These calculated values have been blurred a little, so none is exact.

The approximate HSE06 functional places the energy to move the dopant from the silicon interior to the Si$_{0.5}$Ge$_{0.5}$ interior for C replacing Ge or Si at the interface between Si$_{0.5}$Ge$_{0.5}$ and the Si(110) substrate (1.19×10¹⁴ cm⁻²) (remark: the alloy is an ordered stand-in) at about 0.03 eV.
Turning to cadmium substituted for aluminum or gallium at the interface between Al$_{0.25}$Ga$_{0.75}$As and the GaAs(001) substrate (1.56×10¹⁴ cm⁻²), the approximate HSE06 partitioning energy (bulk Al$_{0.25}$Ga$_{0.75}$As minus bulk GaAs) amounts to 0.1 eV.
The partitioning energy (bulk Al$_{0.25}$Ga$_{0.75}$As minus bulk GaAs) for the N-on-As substitutional defect at the interface of Al$_{0.25}$Ga$_{0.75}$As on (001)-oriented GaAs (1.56×10¹⁴ cm⁻²), according to approximate r2SCAN, is about -0.25 eV.
What does approximate HSE06 give for the partitioning energy (bulk In$_{0.25}$Ga$_{0.75}$As minus bulk GaAs) of the In$_{0.25}$Ga$_{0.75}$As/GaAs(001) heterojunction with an interfacial F interstitial (1.56×10¹⁴ cm⁻²)? -0.1 eV.
The approximate HSE06 data give the partitioning energy (bulk In$_{0.5}$Ga$_{0.5}$P minus bulk GaAs) for Se in place of As or P at the interface of In0.5Ga0.5P on GaAs(001) (1.56×10¹⁴ per cm²) as -0.19 eV.
As for the Ge/Si$_{0.25}$Ge$_{0.75}$(001) heterojunction with an interfacial Ge or Si atom replaced by Tl (1.59×10¹⁴ cm⁻²) (remark: the alloy is an ordered stand-in), the dopant energy in bulk Ge relative to bulk Si$_{0.25}$Ge$_{0.75}$ with approximate r2SCAN comes out at -0.10 eV.
According to approximate r2SCAN, the partitioning energy (bulk In$_{0.5}$Al$_{0.5}$As minus bulk In$_{0.5}$Ga$_{0.5}$As) for Mg substituting for Al, Ga or In at the In$_{0.5}$Al$_{0.5}$As/In$_{0.5}$Ga$_{0.5}$As(001) interface (1.44×10¹⁴ cm⁻²) equals 0.1 eV.
The approximate r2SCAN data give the partitioning energy (bulk Ge minus bulk Si) for H as an interstitial at the interface of Ge on Si(110) (1.59×10¹⁴ per cm²) as about 0.00 eV.
The approximate HSE06 value of the energy to move the dopant from the silicon interior to the Si$_{0.5}$Ge$_{0.5}$ interior for Sn in place of Ge or Si at the interface of Si0.5Ge0.5 on Si(111) (1.95×10¹⁴ per cm²) (remark: the alloy is an ordered stand-in) is 0.0 eV.
Result for the Sb-on-As substitutional defect at the interface of AlAs on (001)-oriented GaAs (1.56×10¹⁴ cm⁻²), approximate r2SCAN level, partitioning energy (bulk AlAs minus bulk GaAs): 0.39 eV.
The approximate r2SCAN number for the partitioning energy (bulk Al$_{0.5}$Ga$_{0.5}$As minus bulk GaAs) of boron substituted for aluminum or gallium at the interface between Al$_{0.5}$Ga$_{0.5}$As and the GaAs(001) substrate (1.56×10¹⁴ cm⁻²) is about 0.09 eV.
For a system consisting of the copper interstitial defect at the interface formed by Si$_{0.75}$Ge$_{0.25}$ on the (001) face of silicon (1.69×10¹⁴ cm⁻²) (remark: the alloy is an ordered stand-in), the approximate r2SCAN energy to move the dopant from the silicon interior to the Si$_{0.75}$Ge$_{0.25}$ interior is 0.21 eV.
Modelling boron substituted for gallium or indium at the interface between In$_{0.5}$Ga$_{0.5}$P and the GaAs(001) substrate (1.56×10¹⁴ cm⁻²) with approximate r2SCAN, one finds that the partitioning energy (bulk In$_{0.5}$Ga$_{0.5}$P minus bulk GaAs) is about -0.07 eV.
The approximate HSE06 value of the partitioning energy (bulk AlAs minus bulk GaAs) for the Bi-on-As substitutional defect at the interface of AlAs on (001)-oriented GaAs (1.56×10¹⁴ cm⁻²) is about 0.4 eV.
With approximate r2SCAN, the partitioning energy (bulk In$_{0.5}$Al$_{0.5}$P minus bulk In$_{0.5}$Ga$_{0.5}$P) for Sb in place of P at the interface of In0.5Al0.5P on In0.5Ga0.5P(001) (1.55×10¹⁴ per cm²) is about 0.2 eV.
